Estimates for ideal, clean interfaces

PdGa (111) deposited on CoPt (101) by ML-r²SCAN+rVV10 => interface separation energy 3.08 J/m2
P63/mmc Mg(10-10) on Pm-3m CsBr(110) by ML-r²SCAN+rVV10 (remark: this method failed a lab check: work of separation) => interface separation energy 0.23 J/m2
PaN (111) deposited on Cu₂O (111) by ML-r²SCAN+rVV10 (remark: this method failed a lab check: work of separation) => interface separation energy 4.46 J/m2
ScSe (100) deposited on tetragonal MoO₂ (100) by ML-r²SCAN+rVV10 => interface separation energy 1.98 J/m2
TiSi (001) deposited on LiNbO₃ (112̄0) by ML-r²SCAN+rVV10 (remark: this method failed a lab check: work of separation) => interface separation energy 1.4 J/m2
Cr (100) deposited on TiNiSn (100) by ML-r²SCAN+rVV10 (remark: this method failed a lab check: work of separation) => interface separation energy 2.73 J/m2
RuAl(110) on TiO2(110) (brookite structure) by ML-r²SCAN+rVV10 (remark: this method failed a lab check: a work of adhesion's change between two substrates) => work of interfacial separation per unit area 1.26 J/m2
Au(001) on ZrSi(210) (FeB structure) by ML-r²SCAN+rVV10 (remark: this method has passed no lab check, and failed one on pairs that react) => work of interfacial separation per unit area 2.68 J/m2
TiAl₃ (001) deposited on HoTe (100) by ML-r²SCAN+rVV10 => interface separation energy 1.62 J/m2
Rh (110) deposited on PaAs (100) by ML-r²SCAN+rVV10 => interface separation energy 4.42 J/m2
PtSn (101̄0) deposited on Bi₂In₄S₉ (001) by ML-r²SCAN+rVV10 (remark: this method failed a lab check: work of separation) => interface separation energy 1.02 J/m2
V₂AlC (101̄0) deposited on PtIn₂ (110) by ML-r²SCAN+rVV10 => interface separation energy 1.7 J/m2
F-43m AlP(100) on P4/nmm CaHI(001) by ML-r²SCAN+rVV10 => interface separation energy 0.33 J/m2
Au (110) deposited on Fe₂O₃ (0001) by ML-r²SCAN+rVV10 (remark: this method failed a lab check: work of separation) => interface separation energy 1.26 J/m2
Cu₂ZnSnSe₄ (100) deposited on cubic PbTiO₃ (110) by ML-r²SCAN+rVV10 => interface separation energy 0.61 J/m2
HfN (100) deposited on Sb₂S₃ (100) by ML-r²SCAN+rVV10 (remark: this method failed a lab check: work of separation) => interface separation energy 1.47 J/m2
bcc W (110) deposited on YPt₃ (100) by ML-r²SCAN+rVV10 => interface separation energy 5.22 J/m2
ZrB₁₂ (110) deposited on Rb₂ZnCl₄ (010) by ML-r²SCAN+rVV10 (remark: this method failed a lab check: work of separation) => interface separation energy 0.69 J/m2
Co₂FeAl (100) deposited on PdGa (100) by ML-r²SCAN+rVV10 => interface separation energy 3.18 J/m2
YZn (100) deposited on Mo₂B (001) by ML-r²SCAN+rVV10 => interface separation energy 3.6 J/m2
Au (111) deposited on HfTe₅ (010) by ML-r²SCAN+rVV10 => interface separation energy 0.68 J/m2
BaMg₂As₂ (0001) deposited on Na₃OCl (100) by ML-r²SCAN+rVV10 => interface separation energy 1.2 J/m2
Ta₂GaC (0001) deposited on PdCoO₂ (011̄5) by ML-r²SCAN+rVV10 => interface separation energy 4.49 J/m2
NdScO₃ (100) deposited on AlAs (110) by ML-r²SCAN+rVV10 => interface separation energy 1.97 J/m2